# Learned estimates of DFT results for materials that may not exist (not first-principles results)

ML-HSE predicts that ScPSe2S2 (I4122) has a reflectivity below the band gap of 0.173.
ML-r²SCAN gives Pd5Ir3Ti30Mg2 (P4/mbm) a K/μ of 2.64.
ML-r2SCAN shifted to the HSE06 gap gives PuSc2Tl3S6 (C2/m) a refractive index along the c axis at 589 nm of 2.80.
ML-r2SCAN shifted to the HSE06 gap predicts that TaYBa2O6 (I4/m) has a refractive index in the long-wavelength limit of 2.01.
ML-r2SCAN+U+rVV10 and HSE06 predicts that WRb2Br4F2 (C2/m) has an ionic contribution to the dielectric constant of 2.89.
ML-r2SCAN+U shifted to the HSE06 gap predicts that MnGdSmBaO5 (P-1) has an Abbe number (ν_d) of 29.4.
ML-r²SCAN gives TiVPd2 (Cmcm) a total density of states (TDOS) at E_F of 0.74 per eV per atom.
ML-r2SCAN+rVV10 predicts that osmium (0001) on a Ta2InC (0001) [P63/mmc] substrate has a ΔΦ (Os relative to Ta2InC) of 0.52 eV.